amorphous 37Y2O3-50.7HfO2-12.3WO3 (mol%) by ML-r2SCAN+rVV10 (remark: a learned potential made the glass) → E_form -3.64 eV atom⁻¹
amorphous Sb56Te26S18 by ML-r2SCAN+rVV10 (remark: a learned potential made the glass) → E_form -0.01 eV atom⁻¹
amorphous Pt37Te30La18Y15 oxide by ML-r2SCAN+rVV10 (remark: a learned potential made the glass) → E_form -2.07 eV atom⁻¹
amorphous 89.5SnO2-10.5Ga2O3 (mol%) by ML-r2SCAN+rVV10 (remark: a learned potential made the glass) → E_form -1.77 eV atom⁻¹